Rough figures, taken from calculations and perturbed at random.

With the approximate HSE06 functional, the migration barrier (within the (0 0 1) plane) for B migration by the interstitial mechanism in MoS2 (P63/mmc, bulk 2H, charge -1) works out to 1.34 eV.
Approximate r2SCAN puts the migration barrier (along [0 1 0]) for migration of the Sr_{Zr}–V_{Zr} pair in zirconium oxide (P2₁/c, no. 14, monoclinic, q=-6) (remark: The guest and the vacancy have formal charges of one sign, so they may repel, and be kept together only by the definition) at about 2.87 eV.
Method: approximate r2SCAN; property: migration barrier (within the (0 0 1) plane); structure: migration of the gold interstitial in yttrium oxide fluoride (R3̄m, no. 166, rhombohedral, q=-1) (remark: In r2SCAN a form with the displaced host atom further from the guest, or the host further rearranged, lies up to 0.4 eV below the lowest compact form); value: about 0.65 eV.
Applied to migration of the hydrogen interstitial in molybdenum(IV) sulfide (P6₃/mmc, no. 194, bulk 2H, q=+1), approximate HSE06 gives the migration barrier (within the (0 0 1) plane) as 0.3 eV.
System: migration of the nitrogen interstitial in indium sesquioxide (Ia3̄, no. 206, bixbyite, q=+3); functional: approximate r2SCAN; migration barrier (in all three dimensions): about 1.0 eV.
Property: migration barrier (in all three dimensions); system: migration of the germanium interstitial in carbon (Fd3̄m, no. 227, diamond-cubic, q=0, unpaired electrons: 2) (remark: If the spin changes on the way, to 0 unpaired electrons, the barrier in r2SCAN could be as low as 7.22 eV, or lower if opposite spins part; If the spin changes on the way, to 0 unpaired electrons, the barrier in HSE06 could be as low as 7.20 eV, or lower if opposite spins part); approximate r2SCAN value: 7.4 eV.
In approximate HSE06, the migration barrier (within the (0 0 1) plane) associated with Ga migration by the vacancy mechanism in AlN (P63mc, wurtzite, on Al's site, paired with a vacancy of Al, charge -3) is about 1.88 eV.
The migration barrier (in all three dimensions) for migration of the helium interstitial in carborundum (F4̄3m, no. 216, 3C, q=0), according to approximate r2SCAN, is about 1.42 eV.
In the case of Ni migration by the interstitial mechanism in Al2O3 (C2/m, θ-phase, charge +2, unpaired electrons: 2), the migration barrier (along [0 1 0]) from approximate r2SCAN is 0.49 eV.
[approximate HSE06] The migration barrier (in all three dimensions) for S migration by the vacancy mechanism in BN (F-43m, zinc-blende, on N's site, paired with a vacancy of N, charge +2) is 7.27 eV.
Estimated migration barrier (in all three dimensions) for migration of the germanium interstitial in scandium(III) oxide (Ia3̄, no. 206, bixbyite, q=0) (approximate r2SCAN): 1.99 eV.
The approximate HSE06 number for the migration barrier (in all three dimensions) of migration of the zirconium interstitial in boron monoarsenide (F4̄3m, no. 216, zinc-blende, q=0) is about 2.67 eV.
With exchange and correlation described by approximate r2SCAN, the migration barrier (in all three dimensions) for migration of the hydrogen interstitial in boron monoarsenide (F4̄3m, no. 216, zinc-blende, q=+1) is 0.44 eV.
